Q: What does ML-HSE06 give for RbSbC2O6 (space group C222_1)?
A: The estimated band gap is 5.38 eV.

Task: estimate the ML-HSE06 result for C20H38N2O8 (space group P-1).
Answer: estimated band gap 6.49 eV

Q: What does ML-HSE06 give for NpPdCs2O6 (space group R-3m)?
A: The estimated band gap is 1.99 eV.

Task: estimate the ML-HSE06 result for LuPr3O6 (space group R-3) (remark: 4f levels left out).
Answer: estimated band gap 5.38 eV

Q: What does ML-HSE06 give for MgCrSi (space group Pnma)?
A: The estimated band gap is 0.00 eV.

Q: What does ML-G0W0 with spin-orbit coupling give for Rb2Pd2O3 (space group Fmmm)?
A: The estimated band gap is 3.07 eV.

Q: What does ML-HSE06 give for K2Cr2SnO6 (space group C2/m)?
A: The estimated band gap is 4.83 eV.

Task: estimate the ML-HSE06 result for IrPtCa2O6 (space group C2/m).
Answer: estimated band gap 1.32 eV

Task: estimate the ML-DD-r2SCANH with spin-orbit coupling result for NiBaO3 (space group P6_3cm).
Answer: estimated band gap 3.69 eV

Task: estimate the ML-HSE06 result for Mn2VSe6 (space group R3).
Answer: estimated band gap 0.00 eV

Task: estimate the ML-HSE06 result for Ba5Hg3O (space group P4/mmm).
Answer: estimated band gap 0.00 eV

Q: What does ML-HSE06 give for Ir2Ca3H12 (space group Cmm2)?
A: The estimated band gap is 4.09 eV.

Task: estimate the ML-HSE06 result for CdAsS2Br (space group C2/m).
Answer: estimated band gap 2.05 eV

Q: What does ML-HSE06 give for Sn3Ti4BaO12 (space group P2_1/m)?
A: The estimated band gap is 2.65 eV.

Q: What does ML-HSE06 give for kotoite-type Mn3B2O6?
A: The estimated band gap is 4.25 eV.

Task: estimate the ML-HSE06 result for BiCu2SbS4 (space group Pmc21).
Answer: estimated band gap 1.51 eV